Learned estimates of DFT results for possibly hypothetical materials (not first-principles results).

Calculations on Al3 As1 Se6 [Pnma] with ML-r2SCAN+rVV10 yield an energy of formation of -0.7 eV/atom.
Calculations on amorphous As86Al14 oxide with an ML model of a learned potential yield a density of 3.4 g/cm³.
Calculations on the Co2B(101) (I4/mcm)/SiB3(010) (Imma) interface, fit 2 with ML-r2SCAN+rVV10 (remark: this method failed a lab check) yield a work of separation of 3.7 J/m².
Calculations on Ag8 Ba7 In7 Pt2 [I4/mmm] with ML-r²SCAN yield a plasma frequency of 2.8 eV.
With ML-HSE06 + spin-orbit coupling, we obtain for the InP–Cd0.5Zn0.5Se heterointerface, strained to InP (001) (remark: this method failed a lab check) an electron barrier from the first layer into the second of 0.0 eV.
Calculations on Fm-3m NbN(100) on F-43m BP(111)B with ML-r2SCAN+rVV10 with HSE06 band edges (remark: this method failed a lab check) yield an electron barrier of 1.3 eV.
Calculations on a (30-31)-oriented surface of Mn4 Sb3 Te1 [P-6m2] with ML-r²SCAN yield a work function of 4.4 eV.
With ML-r²SCAN, we obtain for Co1 Ge1 Te3 [R-3] an electronic permittivity of 17.
With ML-r²SCAN, we obtain for Ag3Rh4 [R-3] an energy of formation of 0.2 eV/atom.
With ML-r²SCAN, we obtain for ZrGe2/AlN(0001) an interface energy of 1.8 J/m².
Calculations on a (121)-oriented surface of Ag1 La1 Mn1 [Imma] with ML-r²SCAN yield a work function of 3.1 eV.
Calculations on the KNbO3–Na0.5K0.5SbO3 heterointerface, strained to GdScO3 (001) with an ML model of a dielectric-dependent hybrid + spin-orbit coupling (remark: this method failed a lab check) yield an electron barrier from the first layer into the second of -1.3 eV.
Calculations on amorphous La55Si36Y9 oxynitride with 16% N with an ML model of a learned potential yield a density of 5.1 g/cm³.
With ML-r²SCAN, we obtain for Al2 C1 Ge1 Pt2 Ti8 [P-62m] an energy of formation of -0.7 eV/atom.
Calculations on amorphous Ge32Sb12Se56 with an ML model of a learned potential yield a density of 4.7 g/cm³.
With ML-r²SCAN, we obtain for C1 Nb1 Y2 Zr5 [Cm] an energy of formation of -0.1 eV/atom.
With ML-r2SCAN on a learned potential's paths, we obtain for H_{i} migration in Cr1 H7 Ho3 [Cmcm] (path: the easiest) a migration barrier of 0.5 eV.
With ML-RPBE, we obtain for a (111)-oriented surface of Co4 Ho1 Sn1 [Pmmm] an adsorption energy of C by RPBE of 1.6 eV.
With ML-r²SCAN, we obtain for the (011) surface of GeSi15 [P-1] (from the bulk band edges) an ionization energy of 5.0 eV.
Calculations on Ru5 Sn4 [I4/m] with an ML model of the bands' velocities (r2SCAN, with PBEsol's spin-orbit correction) yield a plasma energy in r2SCAN of 2.7 eV.
With ML-r²SCAN, we obtain for ErS/α-Ga2O3(0001) an interface energy of -3.5 J/m².
Calculations on Tl6NbO8Cl7 [P21/m] with ML-HSE yield an estimated band gap of 1.7 eV.
Calculations on caesium hexafluorotitanate (Cs2TiF6) [P-3m1] with ML-HSE yield an electronic permittivity of 2.3.
With ML-r²SCAN, we obtain for Be2 H6 Sr1 [C2/c] an estimated band gap of 4.2 eV.